Estimated by a model fitted to DFT

- Al(110) [Fm-3m] on Sr3As4(110) [Fdd2]: ML-predicted r2SCAN+rVV10 (remark: this method failed a lab check: work of separation) work of separation 0.9 J/m²
- P-3m1 HfS2(0001) on P3221 SiO2(10-10): ML-predicted r2SCAN+rVV10 work of separation 0.8 J/m²
- Mo2B(101) [I4/mcm] on CdF2(110) [Fm-3m]: ML-predicted r2SCAN+rVV10 (remark: this method failed a lab check: work of separation) work of separation 2.2 J/m²
- RbLuO2(0001) [R-3m] on Ca3SiO(110) [Pnma]: ML-predicted r2SCAN+rVV10 work of separation 0.2 J/m²
- Tl(0001) coating on BeAl2O4(101) (olivine type): ML-predicted r2SCAN+rVV10 (remark: this method failed a lab check: a work of adhesion's change between two substrates) work of separation 0.6 J/m²
- I41/amd MoB(001) on I-4 Ni3P(100): ML-predicted r2SCAN+rVV10 work of separation 3.7 J/m²
- NiTe2(0001) [P-3m1] on YPtSb(100) [F-43m]: ML-predicted r2SCAN+rVV10 (remark: this method failed a lab check: work of separation) work of separation 1.1 J/m²
- P21/m ZrTe3(001) on Fm-3m ScSb(100): ML-predicted r2SCAN+rVV10 work of separation 0.4 J/m²
- NiAl(110) [Pm-3m] on BaSe3(100) [P-421m]: ML-predicted r2SCAN+rVV10 (remark: this method failed a lab check: work of separation) work of separation 1.7 J/m²
- Ti3B4(001) [Immm] on Tm2O2S(0001) [P-3m1]: ML-predicted r2SCAN+rVV10 (remark: this method failed a lab check: work of separation) work of separation 2.5 J/m²
- Pnma PtSi(011) on I41md TaAs(001): ML-predicted r2SCAN+rVV10 work of separation 3.8 J/m²
- Fm-3m Rh(111) on R-3 ZnSnF6(11-20): ML-predicted r2SCAN+rVV10 (remark: this method failed a lab check: work of separation) work of separation 0.7 J/m²
- TaN(100) [Fm-3m] on Ta3Al2C(100) [P4132]: ML-predicted r2SCAN+rVV10 work of separation 4.2 J/m²
- La(111) coating on BaF2(111) (fluorite type): ML-predicted r2SCAN+rVV10 (remark: this method failed a lab check: a work of adhesion's change between two substrates) work of separation 0.7 J/m²
- P42/mnm MgF2(101) on I4/mmm Na2HgO2(001): ML-predicted r2SCAN+rVV10 work of separation 0.3 J/m²
- R-3c LaCuO3(11-20) on Pm-3m ThTe(110): ML-predicted r2SCAN+rVV10 work of separation 5.9 J/m²
- Sc(0001) coating on Sr-ended SrSnO3(010) (orthorhombic perovskite type): ML-predicted r2SCAN+rVV10 (remark: this method failed a lab check: a work of adhesion's change between two substrates) work of separation 1.7 J/m²
- LaRhO3(001) [Pnma] on Ho2O2Se(01-11) [P-3m1]: ML-predicted r2SCAN+rVV10 work of separation 1.4 J/m²
- R-3m Sb2Te2Se(0001) on Pna21 ZnCl2(100): ML-predicted r2SCAN+rVV10 work of separation 0.3 J/m²
- Ni3Si(110) [Pm-3m] on SrCN2(01-12) [R-3m]: ML-predicted r2SCAN+rVV10 (remark: this method failed a lab check: work of separation) work of separation 1.2 J/m²
- P63/mmc Lu(10-10) on I4/mmm Ca4Sb2O(001): ML-predicted r2SCAN+rVV10 (remark: this method failed a lab check: work of separation) work of separation 1.2 J/m²
- Be(0001) [P63/mmc] on Nb2B3(010) [Cmcm]: ML-predicted r2SCAN+rVV10 work of separation 3.9 J/m²
- Ni2Ge(001) [Pnma] on Cu2O(110) [Pn-3m]: ML-predicted r2SCAN+rVV10 (remark: this method failed a lab check: work of separation) work of separation 2.5 J/m²
- Pd(001) coating on Ta-ended TaB2(0001) (aluminium diboride type): ML-predicted r2SCAN+rVV10 (remark: this method has passed no lab check, and failed one on pairs that react) work of separation 5.8 J/m²